Pt2ZnGe in I4/mmm, No. 139 / ML-DFT-r2SCAN / interband ε2 (1 eV) 23.4
La4Al5Zn15Ni8 in Pbam, No. 55 / ML-DFT-r2SCAN / interband ε2 (1 eV) 40.2
Fe2MgGa2 in P4/mbm, No. 127 / ML-DFT-r2SCAN / interband ε2 (1 eV) 34.1
Sc2Ti4Ga7Fe2 in I41/amd, No. 141 / ML-DFT-r2SCAN / interband ε2 (1 eV) 35.8